Estimates, from a fitted model

Columns: ML-estimated fundamental band gap [eV]; ML-estimated average atomic volume [Å³]; ML-estimated CTE [10⁻⁶/K]
CsAg5(PS4)2 2.61, 23, 16
Ce2Sc2Ge6Mo3O21 2.42, 13.0, 6.1
Ba2FeMn3O6 2.40, 14.6, 12
P213 Tl2Cd1.94Sr0.06S3O12 4.86, 14.7, 17
C2/c CsEr2AsS7 2.47, 26, 16
Ag1.98Cu0.02S4SiZn 3.20, 21, 7.2
Nd2HfSe5 0.84, 24, 14
P63mc Na6CaO4 3.94, 14.3, 23
AsSeBr 2.02, 27, 28
Hg2.9Co0.1AsSe4Br 2.02, 27, 21
Al2O2.85Se0.15 6.64, 9.8, 6.8
Fe2GeSe4 0.58, 21, 15
Tl3BrN2O6 3.46, 18.0, 33
Na3Ca2.25Sr0.75InN4 1.95, 16.7, 15
I4/mcm TlInSe1.8S0.2 1.55, 28, 8
K0.08In1.92Bi3Se7I 1.22, 29, 16
CaBeF4 11.56, 12.0, 13
Yb2ZnMn0.98Ce0.02O6 2.06, 10.9, 10
MgAg2Si0.39Ge0.61S4 2.85, 22, 6.5
K2Cd0.92Ca0.08O2 2.87, 19.3, 20
Nd1.8Pr0.2CoBiO6 1.68, 13.5, 10
Pnma HfGeS3 1.65, 22, 11
Nb4Fe3Cu3Pd2S18 0.99, 20, 12
Ca2EuBi2 0.59, 35, 16